Rough figures, taken from calculations and perturbed at random

Carbon on the oxygen site next to strontium substituting for hafnium in polar orthorhombic HfO2 was studied in approximate HSE06 (remark: C_O–Sr_Hf(+4) has rearranged away from the named sites; C_O–Sr_Hf(+4) may not be converged; the host may rearrange around C_O(+6); C_O(+6) may not be converged), where its binding energy (positive if they attract) (C_O(+6) + Sr_Hf(-2) → C_O–Sr_Hf(+4)) equals 2.69 eV.
The C_O substitutional defect with an extra Cu atom between lattice sites as its nearest neighbour in α-Al2O3 was studied in approximate HSE06 (remark: the host may rearrange around C_O–Cu_i(-3); the host may rearrange around Cu_i(-1); a level of C_O–Cu_i may be missing), where its complex binding energy, C_O(-2) + Cu_i(-1) → C_O–Cu_i(-3) equals 1.12 eV.
Within approximate HSE06, interstitial F next to interstitial F in wurtzite GaN (remark: the host may rearrange around F_i–F_i(+2); a lower state of F_i–F_i(+2) may be missing; F_i can rearrange into a lower defect) is found to have a binding energy of the complex formed via F_i(+1) + F_i(+1) → F_i–F_i(+2) of 4.06 eV.